Learned estimates of DFT results (not simulated directly).

potassium wolframate (space group Fd-3m) was studied in ML-HSE, where its electronic dielectric constant equals 2.5. A (311) slab of InTaAg2 (space group Fm-3m) was studied in ML-r²SCAN, where its surface energy σ equals 1.1 J m⁻².